Machine-learning estimates, not calculations

## BaAg₂ (112) (Imma)/TbZn (100) (Pm3̄m) interface
ML-predicted r2SCAN+rVV10 results
work of interfacial separation: 1.89 J/m²

## Pm-3m YPd3(100) on P63/mmc Zn(0001)
ML-predicted r2SCAN+rVV10 results
work of interfacial separation: 3.02 J/m²

## PdCoO₂ (0001) (R3̄m)/GaSb (111)B (F4̄3m) interface
ML-predicted r2SCAN+rVV10 results
remark: this method failed a lab check: work of separation
work of interfacial separation: 3.52 J/m²

## Zr₂Ni (110) (I4/mcm)/YRh₂ (111) (Fd3̄m) interface
ML-predicted r2SCAN+rVV10 results
work of interfacial separation: 4.62 J/m²